Q: What does ML-r2SCAN meta-GGA give for Ca3Ge4Se2As2 in P-3m1?
A: The permittivity at 633 nm (ε1) is 14.2.

Task: estimate the ML-r2SCAN+rVV10 with HSE06 band edges result for R-3c Ba3W2O9(11-20) on I-42d CuInSe2(101), fit 2.
Answer: conduction offset (film less substrate) 2.28 eV